# Estimates from a network trained on simulations for real and hypothetical materials

Crystal, Space group, Functional, E [GPa]
In3AsSe6, I41md, ML-r²SCAN+rVV10, 27.0
Hf3Al2In21, P321, ML-DFT-r2SCAN, 56